These calculated values have been blurred a little, so none is exact

| Formula | Symmetry | Case | Theory | Result |
|---|---|---|---|---|
| sapphire (Al2O3) | - | N–H defect pair (N_O–H_i) | approximate HSE06 | (2+/+) double donor level above the valence band 0.83 eV |
| monoclinic ordered Hf0.5Zr0.5O2 | #7 | La–Ti defect pair (La_Hf–Ti_Hf), alloy in an ordered configuration | approximate HSE06 | (-/2-) double acceptor level above the valence band 4.52 eV |